Machine-learning estimates, not calculations

Crystal & Symmetry & System & Functional & Remark & Result \\
\hline
HfO2 & Pca21 & Nb on Hf's site next to interstitial O & ML-predicted HSE06 & shallow levels aren't counted & (2-/3-) thermodynamic transition level above the valence band edge 4.67 eV \\
4H-SiC & P63mc & C on Si's site next to interstitial Na & ML-estimated HSE06 & shallow levels aren't counted & (1+/1-) thermodynamic transition level above the valence band edge 2.97 eV \\